* Ac2 K2 Mg3 O13 Ti3 (P3m1): ML-DD-r2SCANH with spin-orbit coupling predicted band gap 5.14 eV
* Pt1 Ta2 W2 (P4/nmm): ML-r²SCAN plasma frequency 4.62 eV
* O2 Sb1 Sr7 Zn3 (101̄3) surface (P3̄m1): ML-r2SCAN+rVV10 work function 2.71 eV
* RbGaS2 (P21/c): ML-HSE electronic permittivity 3.76
* CsTaN2 (Fd-3m), neutral N vacancy, N-rich: ML-r²SCAN formation energy 4.24 eV
* LaZr on amorphous Al2O3: ML-r²SCAN (remark: a learned potential made the glass; this method failed a lab check) effective work function 3.43 eV
* interface of SrZrₓTi₁₋ₓO₃ (x = 0.5) with KₓAg₁₋ₓNbO₃ (x = 0.5), coherently strained to (001)-oriented BiInO₃: an ML model of a dielectric-dependent hybrid with spin–orbit coupling (remark: this method failed a lab check) electron barrier from the first layer into the second -1.32 eV
* interface of Si₁₋ₓGeₓ (x = 0.875) with GaAs₁₋ₓPₓ (x = 0.125), coherently strained to (001)-oriented GaAs: ML-HSE06 with spin–orbit coupling (remark: this method failed a lab check) hole barrier from the first layer into the second 0.52 eV
* indium disilicate (In₂Si₂O₇) (C2/m), substitutional nitrogen impurity at the oxygen site (N_O): ML-HSE (remark: further charges may be stable) transition level above valence band (0/-1) 2.84 eV
* body-centered cubic palladium, dilute Ru solute: ML-r²SCAN heat of solution from its element 0.53 eV
* interface of AlₓGa₁₋ₓAs (x = 0.5) with AlₓGa₁₋ₓAs (x = 0.1875), coherently strained to (110)-oriented Al₀.₅Ga₀.₅As: ML-HSE06 with spin–orbit coupling (remark: this method failed a lab check) electron barrier from the first layer into the second -0.25 eV
* ordered Sr₀.₅Ca₀.₅Mg₂N (Pmma): ML-r²SCAN resistivity at 300 K 14.4 μΩ cm
* Ag11 F72 K1 V12 (C2/m): ML-r²SCAN bulk modulus 21.7 GPa
* Br6 Li1 Na1 Tc1 (P3̄1c): ML-HSE predicted band gap 2.67 eV
* Bi4 Mg2 Sr3 (C2/m): ML-r2SCAN+rVV10 predicted band gap 0.00 eV
* zinc(0001)/titanium disilicide (010) (C54 type): ML-r2SCAN+rVV10 (remark: this method failed a lab check) work of separation 1.84 J/m²